Ca₂Nb₂S₇ in #74
functional: ML-r2SCAN
electron Frohlich coupling: 1.24

As₃Ba₄Ga₆P₁₁Si₂ in #84
functional: ML-r²SCAN+rVV10 and r²SCAN
electron Frohlich coupling: 0.51

cubic F₁₀KY₃
functional: ML-r2SCAN
electron Frohlich coupling: 5.8

nickel(II) antimonate in #162
functional: ML-r2SCAN
electron Frohlich coupling: 1.13

Ca₃CuFeS₈Sr₃ in #166
functional: ML-r2SCAN
electron Frohlich coupling: 4.2

Cs₂O₆PbTe₂ in #166
functional: ML-r2SCAN
electron Frohlich coupling: 4.0

Bi₆Ge₂O₁₅Pb in #87
functional: ML-r2SCAN
electron Frohlich coupling: 3.15

Ir₄La₂₂N₃O₃₆Se₆ in #38
functional: ML-r2SCAN
electron Frohlich coupling: 5.4